Values estimated by a neural network for materials that may not exist

Within ML-DD-RSH-CAM, a Sn-on-As substitution in GeAs₂ (germanium diarsenide) (Pbam) (remark: further charges may be stable) is found to have a (+/0) thermodynamic transition level above the valence band edge of 0.11 eV.

Within ML-HSE06, a Ni-on-Er substitution in Er₂HfS₅ (Pnma) (remark: further charges may be stable; 4f levels left out) is found to have a (+/0) thermodynamic transition level above the valence band edge of 0.01 eV.

A Ta interstitial in M-ytterbium tantalate was studied in ML-DD-RSH-CAM (remark: further charges may be stable), where its (+/0) thermodynamic transition level above the valence band edge equals 4.73 eV.

Within ML-r2SCAN with HSE06 band edges, an As interstitial in YAsO₄ (yttrium arsenate) (C2/c) (remark: further charges may be stable) is found to have a (+/0) thermodynamic transition level above the valence band edge of 4.04 eV.

Br on S's site in NbS3 (P21/c) was studied in ML-HSE06 (remark: further charges may be stable), where its (+/0) thermodynamic transition level above the valence band edge equals 0.33 eV.

An O vacancy in Tm₃GaO₆ (R3̄) was studied in ML-DD-RSH-CAM (remark: further charges may be stable; 4f levels left out), where its (+/0) thermodynamic transition level above the valence band edge equals 4.82 eV.

Within ML-HSE06, an As-on-Si substitution in Ba₂Si₅N₈ (Pmn2₁) (remark: further charges may be stable) is found to have a (+/0) thermodynamic transition level above the valence band edge of 3.11 eV.

Within ML-DD-RSH-CAM, a Fe-on-Sc substitution in YSc₂N₃ (P3̄m1) (remark: further charges may be stable) is found to have a (+/0) thermodynamic transition level above the valence band edge of 0.01 eV.

A Pt-on-In substitution in InAs (indium arsenide) (P6₃mc) was studied in ML-DD-RSH-CAM (remark: further charges may be stable), where its (+/0) thermodynamic transition level above the valence band edge equals 0.26 eV.

Within ML-HSE06, Sn on Ca's site in CaNiO2 (R-3m) (remark: further charges may be stable) is found to have a (+/0) thermodynamic transition level above the valence band edge of 2.62 eV.

Within ML-HSE06, a Nb-on-Zr substitution in Zr₃Sn₂Se₈ (C2/m) (remark: further charges may be stable) is found to have a (+/0) thermodynamic transition level above the valence band edge of 0.50 eV.

Within ML-r2SCAN with HSE06 band edges, N on Ga's site in GaN (F-43m) (remark: further charges may be stable) is found to have a (+/0) thermodynamic transition level above the valence band edge of 1.93 eV.

An As vacancy in ordered AlAs₀.₇₅P₀.₂₅ (P4̄3m) was studied in ML-DD-RSH-CAM (remark: further charges may be stable), where its (+/0) thermodynamic transition level above the valence band edge equals 1.54 eV.

Ti on Tm's site in Tm2Ti2O7 (Fd-3m) was studied in ML-HSE06 (remark: further charges may be stable; 4f levels left out), where its (+/0) thermodynamic transition level above the valence band edge equals 3.35 eV.

Within ML-DD-RSH-CAM, a Zr-on-La substitution in La₃Au₃Bi₄ (I4̄3d) (remark: further charges may be stable) is found to have a (+/0) thermodynamic transition level above the valence band edge of 0.66 eV.

Within ML-r2SCAN with HSE06 band edges, N on Al's site in AlN (P63mc) (remark: further charges may be stable) is found to have a (+/0) thermodynamic transition level above the valence band edge of 2.36 eV.

Within ML-r2SCAN with HSE06 band edges, a F-on-O substitution in BaZn₂O₃ (Immm) (remark: further charges may be stable) is found to have a (+/0) thermodynamic transition level above the valence band edge of 3.13 eV.

Interstitial Zr in Ba4ZrAs4 (P21/c) was studied in ML-r2SCAN+rVV10 with HSE06 band edges (remark: further charges may be stable), where its (+/0) thermodynamic transition level above the valence band edge equals 1.42 eV.

A F-on-O substitution in CaSO₄ (calcium sulfate) (Cmcm) was studied in ML-DD-RSH-CAM (remark: further charges may be stable), where its (+/0) thermodynamic transition level above the valence band edge equals 5.34 eV.

Within ML-r2SCAN with HSE06 band edges, a Ni-on-Cd substitution in ordered Mg₀.₂₅Cd₀.₇₅Te (I4̄2m) (remark: further charges may be stable) is found to have a (+/0) thermodynamic transition level above the valence band edge of 0.12 eV.

Within ML-HSE06, an interstitial H atom in AgCuIn₂S₄ (I4̄2m) (remark: further charges may be stable) is found to have a (+/0) thermodynamic transition level above the valence band edge of 1.06 eV.

Within ML-HSE06, a S-on-N substitution in MgHfN₂ (I4₁/amd) (remark: further charges may be stable) is found to have a (+/0) thermodynamic transition level above the valence band edge of 1.78 eV.

Interstitial H in BiIn2Se4 (P4/nnc) was studied in ML-r2SCAN+rVV10 with HSE06 band edges (remark: further charges may be stable), where its (+/0) thermodynamic transition level above the valence band edge equals 1.35 eV.

Within ML-r2SCAN with HSE06 band edges, an Al-on-Zn substitution in ordered Cd₀.₅Zn₀.₅S (Pna2₁) (remark: further charges may be stable) is found to have a (+/0) thermodynamic transition level above the valence band edge of 2.67 eV.

Within ML-HSE06, a Te antisite on the Zn site in BeZn₃Te₄ (P4̄3m) (remark: further charges may be stable) is found to have a (+/0) thermodynamic transition level above the valence band edge of 0.50 eV.

Within ML-r2SCAN with HSE06 band edges, an O interstitial in TiB₃O₆ (C2/m) (remark: further charges may be stable) is found to have a (+/0) thermodynamic transition level above the valence band edge of 0.76 eV.

Within ML-r2SCAN with HSE06 band edges, a La-on-Sr substitution in Fr₂SrF₄ (I4/mmm) (remark: further charges may be stable) is found to have a (+/0) thermodynamic transition level above the valence band edge of 6.98 eV.

An interstitial H atom in NaBa₂BiTe (P4/nmm) was studied in ML-HSE06 (remark: further charges may be stable), where its (+/0) thermodynamic transition level above the valence band edge equals 0.53 eV.

Within ML-r2SCAN with HSE06 band edges, a Cl-on-O substitution in Bi₃AlO₆ (P1) (remark: further charges may be stable) is found to have a (+/0) thermodynamic transition level above the valence band edge of 3.15 eV.

A K interstitial in AgKS (Pnma) was studied in ML-HSE06 (remark: further charges may be stable), where its (+/0) thermodynamic transition level above the valence band edge equals 2.72 eV.

Within ML-HSE06, a Cl-on-S substitution in Mn₃FeS₄ (P4̄3m) (remark: further charges may be stable) is found to have a (+/0) thermodynamic transition level above the valence band edge of 1.65 eV.

Dy on Li's site in Cs2LiAlH6 (R-3m) was studied in ML-HSE06 (remark: further charges may be stable; 4f levels left out), where its (+/0) thermodynamic transition level above the valence band edge equals 2.98 eV.